Q: What does ML-DFT-r2SCAN give for the (310) surface plane of CrB (chromium monoboride) [I41/amd, No. 141]?
A: The adsorption energy of H by r2SCAN is -0.56 eV.

Task: estimate the ML-DFT-r2SCAN result for Co3 Rh5 [I4/mmm, No. 139].
Answer: energy of formation 0.04 eV/atom

Q: What does ML-r2SCAN+rVV10 give for the Td-MoTe2/PtSe2 monolayer contact?
A: The unrelaxed work of separation is 0.28 J/m².

Q: What does ML-DFT-r2SCAN give for O15 Pb5 Ta4 [P-3c1, No. 165]?
A: The electronic permittivity by r2SCAN is 5.80.

Q: What does ML-DFT-HSE06 give for C on N's site in CaAl9Fe3N12 [Cmcm] (remark: further charges may be stable)?
A: The transition level above valence band (0/-1) is 0.66 eV.

Task: estimate the ML-r2SCAN+U, averaged at 300 K result for Bi2CuMnO6 [C2/c].
Answer: mean hole mass 2.48 mₑ

Task: estimate the ML-r2SCAN+rVV10 with HSE06 band edges result for a cubic CoGa (110) contact on rhombohedral CaSnF6 (01-12) (remark: this method failed a lab check).
Answer: electron barrier 1.44 eV

Task: estimate the ML-r2SCAN+D4 result for Ba2 Cu6 Mo3 P11 [I4/mmm, No. 139].
Answer: bulk modulus 91 GPa

Task: estimate the ML-r2SCAN+rVV10 result for Mn at infinite dilution in Bi (bismuth) [R-3m, No. 166].
Answer: heat of solution from its element 1.04 eV

Task: estimate the ML-DFT-r2SCAN result for tellurium gallium oxide glass (Te0.9Ga0.1O1.95) (remark: a learned potential made the glass).
Answer: static dielectric constant 21.3

Task: estimate the ML-r2SCAN+rVV10 result for the (0001) surface of AgCo2Te4 [P6/mmm].
Answer: work function 4.31 eV

Q: What does ML-HSE06+D3 give for K3BiTe3 [P213]?
A: The energy of formation is -0.90 eV/atom.

Task: estimate the ML-r2SCAN+rVV10 result for silicon aluminum calcium oxide glass (Al/(Si+Al+Ca) = 0.26, Ca/(Si+Al+Ca) = 0.04) (remark: a learned potential made the glass).
Answer: density 2.38 g/cm³

Task: estimate the ML-r2SCAN+rVV10 with HSE06 band edges result for cubic InP (100) with an orthorhombic AlGaN2 (100) [wurtzite (11-20)] overlayer.
Answer: valence offset (film less substrate) -1.28 eV

Task: estimate the ML-DFT-r2SCAN result for Li4 Pt2 Th1 [P42/mnm, No. 136].
Answer: plasma frequency 3.37 eV

Task: estimate the ML-r2SCAN+rVV10 with HSE06 band edges result for a cubic YSb (100) contact on cubic TiNiSn (110), coincidence cell 2 (remark: this method failed a lab check).
Answer: electron barrier 0.06 eV